Rough figures, taken from calculations and perturbed at random

[approximate HSE] monoclinic hafnium oxide (P2₁/c), (N(O) + Si(Hf)) complex: binding energy of the complex (N(O)•• + Si(Hf)× ⇌ (N(O)-Si(Hf))••, energy cost of separating the pair) = 1.8 eV
[approximate HSE] GeO2 (P3121), Ag migration by the interstitial mechanism, α-quartz, charge +1: E_m along [0 0 1] = 0.78 eV
[approximate HSE] zinc-blende GaAs (F-43m), As on Ga's site next to a vacancy of Ga (remark: As_Ga–v_Ga can rearrange into a lower defect): (0/−) level relative to the valence band maximum = 0.32 eV
[approximate HSE] 4H-silicon carbide, (Al(Si) + Hᵢ) complex: binding energy of the complex (neutral pair from neutral constituents, energy cost of separating the pair) = 3.72 eV
[approximate HSE] SiO2 (P3221), Cr migration by the interstitial mechanism, α-quartz, charge 0, unpaired electrons: 4: E_m along [0 0 1] = 0.88 eV
[approximate HSE] monoclinic IGZO (InGaZnO₄) (P2/m), (Fᵢ + Hᵢ) complex, long-range-ordered alloy (remark: F_i can rearrange into a lower defect): binding energy of the complex (E_F at midgap, energy cost of separating the pair) = 0.71 eV
[approximate HSE] wurtzite gallium nitride (P6₃mc), (B(Ga) + Ca(Ga)) complex: binding energy of the complex (B(Ga)• + Ca(Ga)× ⇌ (B(Ga)-Ca(Ga))•, energy cost of separating the pair) = 1.08 eV
[approximate HSE] bixbyite indium oxide, (F(O) + Mo(In)) complex: (4+/3+) level relative to the valence band maximum = 1.3 eV
[approximate HSE] baddeleyite (zirconia), (Ge(Zr) + Y(Zr)) complex (remark: the host may rearrange around Ge_Zr–Y_Zr(+1)): (+/0) level relative to the valence band maximum = 0.63 eV
[approximate HSE] diamond cubic silicon (Fd3̄m), (C(Si) + S(Si)) complex: binding energy of the complex (E_F at midgap, energy cost of separating the pair) = 1 eV
[approximate HSE] zincblende aluminum arsenide, (Be(Al) + C(As)) complex (remark: Be_Al–C_As(0) may not be converged): binding energy of the complex (neutral pair from neutral constituents, energy cost of separating the pair) = -0.25 eV
[approximate HSE] C-type yttrium oxide, (F(O) + Hᵢ) complex: (2+/0) level relative to the valence band maximum = 2.79 eV